Properties predicted by machine learning:

The (101) surface of SrMgP2O7 (space group P-1) was studied in ML-r2SCAN+U, where its filled surface states above valence top equals 0.452 eV.
Within ML-r²SCAN, a (111)-oriented F2Te surface (space group Pa-3, No. 205) is found to have a filled surface states above valence top of 0.155 eV.
a (011)-oriented Cs2S5 surface (space group P212121, No. 19) was studied in ML-r2SCAN+rVV10, where its filled surface states above valence top equals 0.187 eV.
The (01-11) surface of Sr10(VO4)6S (space group P-3) was studied in ML-r²SCAN, where its filled surface states above valence top equals 0.273 eV.
Within ML-r²SCAN, a (10-11)-oriented Ga2S3 surface (space group R-3c, No. 167) is found to have a filled surface states above valence top of 0.298 eV.
Within ML-r²SCAN, the (11-20) surface of Na8As2Te (space group R-3m) is found to have a filled surface states above valence top of 0.193 eV.
Within ML-r2SCAN+U, the (010) surface of ZnCrF5 (space group P-1) is found to have a filled surface states above valence top of 0.527 eV.
a (11-1)-oriented AsO5Sb surface (space group C2/c, No. 15) was studied in ML-r²SCAN, where its filled surface states above valence top equals 1.03 eV.
a (010)-oriented F4OSrTi surface (space group Pbcm, No. 57) was studied in ML-r²SCAN, where its filled surface states above valence top equals 0.197 eV.
Within ML-r²SCAN, a (100)-oriented Ba2N3Ta surface (space group C2/c, No. 15) is found to have a filled surface states above valence top of 0.231 eV.
a (010)-oriented CGa4O4 surface (space group Cmc21, No. 36) was studied in ML-r²SCAN, where its filled surface states above valence top equals 1.48 eV.
Within ML-r2SCAN+U, a (010)-oriented NiO3Zn2 surface (space group Immm, No. 71) is found to have a filled surface states above valence top of 0.235 eV.